At the ML-r2SCAN level, the (111) surface plane of Cr$_2$Mn$_{21}$C$_6$ [P1] shows an electron work function of 3.96 eV.
At the ML-r2SCAN level, the (331) surface of Ba2TiSnO6 [Fm-3m] shows an E$_{surf}$ of 1.32 J m-2.
According to ML-r2SCAN+rVV10, K$_3$Rb$_3$Ra$_2$Nb$_2$Te$_{10}$ [Cm] has an estimated band gap E$_g$ of 0.88 eV.
At the ML-r2SCAN+U level, Rb$_4$CoSi$_2$O$_7$ [P$\bar{1}$] shows a valence-band hole effective mass of 24.2 m_0.
At the ML-r2SCAN level, the (10$\bar{1}$0) surface plane of Sc$_4$CuC$_2$Sb [P$\bar{6}$m2] shows an electron work function of 3.50 eV.
At the ML-HSE06 with spin–orbit coupling level, the interface of In$_{0.375}$Al$_{0.0625}$Ga$_{0.5625}$As$_{0.125}$Sb$_{0.875}$ with AlAs$_{0.6875}$P$_{0.3125}$ on InP(001) (remark: this method failed a lab check) shows a valence-band edge of In$_{0.375}$Al$_{0.0625}$Ga$_{0.5625}$As$_{0.125}$Sb$_{0.875}$ above that of AlAs$_{0.6875}$P$_{0.3125}$ of 1.34 eV.
At the ML-r2SCAN+rVV10 level, (TeO2)0.452(SiO2)0.26(Na2O)0.13(HfO2)0.158 glass (remark: a learned potential made the glass) shows an energy of formation ΔE$_f$ of -2.16 eV per atom.
At the ML-r2SCAN+U level, the (011) surface plane of HgDy$_2$NiO$_5$ [Immm] (from the bulk band edges) (remark: 4f levels left out) shows a VBM depth below vacuum of 4.89 eV.
At the ML model of the study of a defect (r2SCAN, against HSE06's band edges) level, a Zr substitutional on Nb (Zr$_{Nb}$) in Na$_2$Nb$_2$Si$_3$O$_{12}$ [C2/c] (remark: further charges may be stable) shows a ΔE$_f$ of the defect at midgap under optimal growth conditions for its formation of 0.25 eV.
According to ML-r2SCAN, TiMn2C [P4/nmm] has a plasma frequency of 2.96 eV.
According to ML-r2SCAN, the (113) surface of LaCo2AuTe2O12 [P-1] has an E$_{ad}$ of H using r²SCAN of -2.17 eV.
According to ML-HSE06, an O substitutional on S (O$_{S}$) in gallium(II) sulfide (GaS) [P$\bar{6}$m2] (remark: further charges may be stable) has a transition level ε(0/-1) measured from the VBM of 2.27 eV.
At the ML-r2SCAN+rVV10 level, the IrO$_2$(100) [P4$_2$/mnm]/BaTiO$_3$(100) [P4mm] interface (remark: this method failed a lab check) shows an ideal work of separation of 1.98 J m-2.
According to ML-r2SCAN, the (021) surface plane of Hf$_5$Ir [Cmmm] has an electron work function of 3.52 eV.
According to ML-r2SCAN on a learned potential's paths, O migration by the vacancy mechanism in Sc(SO4)(OH) [C2/c] (charge: -2, path: the easiest) has an activation barrier for hopping of 0.71 eV.
At the ML-r2SCAN+rVV10 with HSE06 band edges level, Na(110) bonded to AlN(10$\bar{1}$0) (wurtzite type) shows a φ$_{Bn}$ of 2.50 eV.
According to ML-r2SCAN, SCr$_5$Ga$_2$ [P$\bar{4}$m2] (remark: without LO-TO splitting) has a highest phonon wavenumber at q = 0 (without LO–TO splitting) of 324 cm^-1.
According to ML-r2SCAN with HSE06's shift, amorphous Ta$_{19.8}$Zr$_{5.4}$Sn$_{4.8}$O$_{70}$ (remark: a learned potential made the glass; this method failed a lab check) has an estimated Tauc optical gap of 4.58 eV.
According to ML-r2SCAN+rVV10, yttrium indium oxide (YInO$_3$) [P3$_1$] has a CBM effective mass of 0.41 m_0.
At the ML-HSE06 level, HoHfTaO$_6$ [P2$_1$/c] (remark: without LO-TO splitting) shows a highest phonon wavenumber at q = 0 (without LO–TO splitting) of 844 cm^-1.
According to ML-r2SCAN+rVV10 with HSE06 band edges, a Pr substitutional on Cd (Pr$_{Cd}$) in HgCdS$_2$ [Pmn2$_1$] (remark: further charges may be stable; 4f levels left out) has a transition level ε(+1/0) measured from the VBM of 1.20 eV.
According to ML-r2SCAN+rVV10, Pt(111) bonded to Hf-terminated HfB$_2$(0001) (aluminium diboride type) (remark: this method failed a lab check) has an ideal work of separation of 6.13 J m-2.
According to an ML model of the study of a defect (r2SCAN+rVV10, against HSE06's band edges), an O substitutional on Sb (O$_{Sb}$) in Sb$_2$Te$_2$Se [R$\bar{3}$m] (remark: further charges may be stable) has a ΔE$_f$ of the defect at midgap under optimal growth conditions for its formation of 1.24 eV.
At the ML-r2SCAN+rVV10 with HSE06 band edges level, Au(111) bonded to MgSiN$_2$(010) (β-NaFeO2 type) shows a φ$_{Bn}$ of 3.34 eV.